# Values estimated by a neural network for possibly hypothetical materials

NaCr₂Te₄ (P2/m) by ML-r2SCAN → energetic preference for ferromagnetism over the lowest-lying alternative ordering 4 meV per magnetic atom